Predictions of a model fitted to DFT for known or invented materials (not first-principles results).

ML-HSE06 + SOC predicts that the interface of ZnTe with HgxCd1−xSe (x = 0.0625), coherently strained to (001)-oriented InAs (remark: this method failed a lab check) has a hole barrier from the first layer into the second of 0.73 eV. ML-HSE06 + SOC predicts that In0.0625Ga0.9375Sb/Al0.125Ga0.875Sb on GaSb(001) (remark: this method failed a lab check) has a hole barrier from the first layer into the second of 0.08 eV. ML-HSE06 + SOC gives the interface of AlxGa1−xN (x = 0.0625) with Mg0.125Cd0.1875Zn0.6875O, coherently strained to (0001)-oriented GaN (remark: this method failed a lab check) a hole barrier from the first layer into the second of -0.12 eV. ML-HSE06 + SOC predicts that Al0.4375Ga0.5625As/In0.5625Al0.4375P on InP(001) (remark: this method failed a lab check) has a hole barrier from the first layer into the second of 0.48 eV. ML-HSE06 + SOC gives the interface of GaAs1−xSbx (x = 0.6875) with AlAs1−xPx (x = 0.3125), coherently strained to (001)-oriented InP (remark: this method failed a lab check) a hole barrier from the first layer into the second of 1.08 eV. ML-HSE06 + SOC gives the interface of In0.25Al0.3125Ga0.4375As with AlxGa1−xSb (x = 0.8125), coherently strained to (001)-oriented GaAs (remark: this method failed a lab check) a hole barrier from the first layer into the second of -0.89 eV. ML-HSE06 + SOC predicts that the interface of AlxGa1−xSb (x = 0.0625) with AlSb, coherently strained to (001)-oriented AlP0.0625Sb0.9375 (remark: this method failed a lab check) has a hole barrier from the first layer into the second of 0.44 eV. ML-HSE06 + SOC predicts that AlAs0.9375P0.0625/Al0.375Ga0.625As0.75P0.25 on GaP(001) (remark: this method failed a lab check) has a hole barrier from the first layer into the second of -0.27 eV. ML-HSE06 + SOC predicts that the interface of MgSe1−xTex (x = 0.875) with Cd0.875Mg0.125Se0.25Te0.75, coherently strained to (001)-oriented CdTe (remark: this method failed a lab check) has a hole barrier from the first layer into the second of -0.48 eV. ML-HSE06 + SOC gives the interface of GaSb with AlAs0.3125P0.0625Sb0.625, coherently strained to (001)-oriented GaSb (remark: this method failed a lab check) a hole barrier from the first layer into the second of 0.56 eV. ML-HSE06 + SOC gives the interface of In0.4375Ga0.5625As0.125P0.875 with Ge, coherently strained to (001)-oriented In0.96Ga0.04P (remark: this method failed a lab check) a hole barrier from the first layer into the second of -0.82 eV. ML-HSE06 + SOC predicts that the interface of In0.25Al0.0625Ga0.6875P with In0.25Al0.75As0.5625P0.4375, coherently strained to (110)-oriented GaAs (remark: this method failed a lab check) has a hole barrier from the first layer into the second of 0.11 eV. ML-HSE06 + SOC predicts that the interface of InxGa1−xSb (x = 0.125) with AlxGa1−xSb (x = 0.875), coherently strained to (001)-oriented InP (remark: this method failed a lab check) has a hole barrier from the first layer into the second of 0.46 eV. ML-HSE06 + SOC gives the interface of InxGa1−xSb (x = 0.0625) with InxAl1−xP (x = 0.1875), coherently strained to (001)-oriented In0.125Al0.875Sb (remark: this method failed a lab check) a hole barrier from the first layer into the second of 0.87 eV. ML-HSE06 + SOC predicts that the interface of In0.5Ga0.5As0.5Sb0.5 with In0.3125Al0.125Ga0.5625As, coherently strained to (001)-oriented GaSb (remark: this method failed a lab check) has a hole barrier from the first layer into the second of 0.15 eV. ML-HSE06 + SOC gives In0.125Ga0.875Sb/GaSb on In0.375Al0.625Sb(001) (remark: this method failed a lab check) a hole barrier from the first layer into the second of -0.03 eV. ML-HSE06 + SOC gives the interface of In0.375Ga0.625As0.4375P0.5625 with Al0.8125Ga0.1875As0.8125P0.1875, coherently strained to (110)-oriented Ge (remark: this method failed a lab check) a hole barrier from the first layer into the second of 0.35 eV. ML-HSE06 + SOC gives Si0.625Ge0.25Sn0.125/Si0.8125Ge0.1875 on Si0.21875Ge0.78125(110) (remark: this method failed a lab check) a hole barrier from the first layer into the second of 0.25 eV. ML-HSE06 + SOC predicts that the interface of MgxZn1−xO (x = 0.25) with InxGa1−xN (x = 0.125), coherently strained to (0001)-oriented GaN (remark: this method failed a lab check) has a hole barrier from the first layer into the second of -0.27 eV. ML-HSE06 + SOC predicts that In0.5625Ga0.4375As0.875P0.125/GaAs0.6875Sb0.3125 on GaAs0.875Sb0.125(001) (remark: this method failed a lab check) has a hole barrier from the first layer into the second of -0.31 eV. ML-HSE06 + SOC predicts that GaAs0.25Sb0.75/AlAs0.5625P0.4375 on GaAs(001) (remark: this method failed a lab check) has a hole barrier from the first layer into the second of 1.67 eV. ML-HSE06 + SOC gives In0.0625Al0.25Ga0.6875N/In0.125Al0.3125Ga0.5625N on Al0.75Ga0.25N(0001) (remark: this method failed a lab check) a hole barrier from the first layer into the second of -0.06 eV. ML-HSE06 + SOC gives In0.0625Al0.9375Sb/GaAs0.25Sb0.75 on GaSb(001) (remark: this method failed a lab check) a hole barrier from the first layer into the second of -0.35 eV. ML-HSE06 + SOC predicts that the interface of InxGa1−xSb (x = 0.3125) with InAs1−xPx (x = 0.125), coherently strained to (001)-oriented InP (remark: this method failed a lab check) has a hole barrier from the first layer into the second of 0.90 eV. ML-HSE06 + SOC gives the interface of Al0.375Ga0.625As0.9375P0.0625 with Al0.5Ga0.5As0.6875P0.3125, coherently strained to (001)-oriented AlAs0.25P0.75 (remark: this method failed a lab check) a hole barrier from the first layer into the second of 0.24 eV. ML-HSE06 + SOC predicts that ZnO/Al0.875Ga0.125N on GaN(0001) (remark: this method failed a lab check) has a hole barrier from the first layer into the second of 0.58 eV. ML-HSE06 + SOC predicts that the interface of InxAl1−xP (x = 0.9375) with CdS, coherently strained to (001)-oriented GaSb (remark: this method failed a lab check) has a hole barrier from the first layer into the second of 0.85 eV. ML-HSE06 + SOC predicts that the interface of ZnxCd1−xSe (x = 0.6875) with GaAs1−xPx (x = 0.0625), coherently strained to (001)-oriented GaAs (remark: this method failed a lab check) has a hole barrier from the first layer into the second of -0.76 eV. ML-HSE06 + SOC gives Si0.96875Ge0.03125/Si0.65625Ge0.34375 on Si0.25Ge0.75(001) (remark: this method failed a lab check) a hole barrier from the first layer into the second of -0.15 eV. ML-HSE06 + SOC gives the interface of HgxCd1−xTe (x = 0.6875) with Hg0.3125Cd0.4375Mg0.25Te, coherently strained to (110)-oriented MgSe0.1875Te0.8125 (remark: this method failed a lab check) a hole barrier from the first layer into the second of 0.34 eV. ML-HSE06 + SOC predicts that the interface of InAs1−xPx (x = 0.3125) with InxGa1−xP (x = 0.4375), coherently strained to (001)-oriented In0.5Al0.5As (remark: this method failed a lab check) has a hole barrier from the first layer into the second of 0.24 eV. ML-HSE06 + SOC predicts that Zn0.125Cd0.875S0.1875Se0.5Te0.3125/Cd0.25Mg0.75Se0.625Te0.375 on GaSb(001) (remark: this method failed a lab check) has a hole barrier from the first layer into the second of 0.32 eV.